ML-r2SCAN predicts that Cu3HfO4 in C2/m has a shear modulus of 30.9 GPa.
ML-r2SCAN+rVV10 gives CsGeNbS5 in P-1 a shear modulus of 12.3 GPa.